Calculated results with some random noise added

Task: estimate the approximate HSE06 result for As on Si's site next to interstitial Ni in diamond cubic Si in Fd-3m (remark: As_Si–Ni_i(0) is lower with its parts further apart).
Answer: defect-pair binding energy for As_Si(+1) + Ni_i(0) + e⁻ → As_Si–Ni_i(0) -0.24 eV

Task: estimate the approximate HSE06 result for a nearest-neighbor pair of interstitial O and Ti in place of one Hf atom in polar orthorhombic HfO2 (remark: the host may rearrange around O_i(+2)).
Answer: defect-pair binding energy for Ti_Hf(0) + O_i(+2) → Ti_Hf–O_i(+2) 0.49 eV

Q: What does approximate HSE06 give for a complex of a Mg_C substitution and a P atom occupying a C site in C in Fd-3m?
A: The binding energy (positive if they attract) (Mg_C(-2) + P_C(+1) → Mg_C–P_C(-1)) is 1.4 eV.

Task: estimate the approximate HSE06 result for Mg at a Si site paired with Si in place of one C atom in 4H-SiC in P63mc (remark: Mg_Si–Si_C(+4) may not be converged).
Answer: pair binding energy at total charge +4 4.37 eV

Task: estimate the approximate HSE06 result for Sr on Hf's site next to Y on Zr's site in HfZrO4 in Pc (an ordered alloy).
Answer: energy released by the reaction Sr_Hf(0) + Y_Zr(-1) → Sr_Hf–Y_Zr(-1) 0.17 eV

Task: estimate the approximate HSE06 result for an extra F atom between lattice sites paired with substitutional F on the O site at nearest-neighbour distance in monoclinic ZrO2 (remark: F_O–F_i(+2) can rearrange into a lower defect; F_O–F_i can rearrange into a lower defect; F_i(+1) can rearrange into a lower defect; F_i can rearrange into a lower defect).
Answer: fixed-charge binding energy (q = +2) -0.07 eV

Task: estimate the approximate HSE06 result for the O_As-O_As pair in zinc-blende GaAs in F-43m.
Answer: energy released by the reaction O_As(+1) + O_As(+1) → O_As–O_As(+2) -0.13 eV

Q: What does approximate HSE06 give for a complex of the aluminum vacancy and a hydrogen atom at an interstitial site in θ-Al2O3?
A: The binding energy (positive if they attract) (between neutral defects) is 5.83 eV.

Task: estimate the approximate HSE06 result for In on the Ga sublattice in the first coordination shell of the C-on-O substitution in beta-Ga2O3 in C2/m.
Answer: equilibrium binding energy at mid-gap -0.41 eV

Task: estimate the approximate HSE06 result for the nearest-neighbour configuration of the V_Si defect and P occupying one Si site in β-Si3N4 (remark: P_Si–v_Si can rearrange into a lower defect; v_Si(-4) may not be converged; v_Si can rearrange into a lower defect).
Answer: binding energy associated with P_Si(+1) + v_Si(-4) → P_Si–v_Si(-3) 2.47 eV

Q: What does approximate HSE06 give for P on N's site next to Sn on Ga's site in wurtzite GaN?
A: The binding energy (positive if they attract) (between neutral defects) is -0.08 eV.

Task: estimate the approximate HSE06 result for an empty Si lattice site and Ge substituting for Si on neighbouring sites in α-quartz SiO2 (remark: a lower state of Ge_Si–v_Si(+1) may be missing; Ge_Si–v_Si can rearrange into a lower defect).
Answer: binding energy (positive if they attract) (Fermi level at the valence band's top) 1.53 eV